Estimated by a model fitted to DFT

## BN [F-43m], mobile interstitial Ge in the 0 charge state, zinc-blende
estimated r2SCAN results
energy barrier for diffusion (excluding formation): 1.75 eV

## Sc2O3 [Ia-3], W in interstitial configuration carrying total charge +6, bixbyite
ML-predicted r2SCAN results
migration barrier: 2.5 eV

## HfO2 [Pca21], vacancy-assisted Ni on Hf sites (with V_Hf) carrying total charge +2, polar orthorhombic
ML-estimated HSE06 results
migration barrier: 3.09 eV

## fcc Cu, vacancy-mediated Cd_Cu (V_Cu partner)
ML-estimated r2SCAN results
migration barrier: 0.84 eV

## Si [Fd-3m], vacancy-mediated Nb diffusion, diamond-cubic, on Si's site, paired with a vacancy of Si, charge -1
ML-estimated r2SCAN results
migration enthalpy: 1.97 eV

## BAs, Cd_B-V_B pair [0], zinc-blende
surrogate HSE06 results
activation energy for migration: 3.99 eV

## TaN [P-6m2], Mn_N + V_N complex, WC-type
estimated r2SCAN results
long-range migration barrier: 4.81 eV

## LiTaO3, I on O moving with a neighbouring V_O, q = -1, rhombohedral
ML-HSE06 results
migration energy: 3.86 eV

## SiC [P63mc], vacancy-mediated As diffusion, 4H, on Si's site, paired with a vacancy of Si, charge 0
ML-predicted HSE06 results
diffusion barrier: 5.09 eV

## Al2O3 [C2/m], Cu interstitial in charge state 0, θ-phase
ML-estimated r2SCAN results
migration barrier: 0.09 eV

## fcc Pt, Sn_Pt–V_Pt complex
ML-estimated r2SCAN results
long-range migration barrier: 1.31 eV

## WS2, +2 state of diffusing Be interstitials, bulk 2H
ML-estimated r2SCAN results
diffusion barrier: 0.62 eV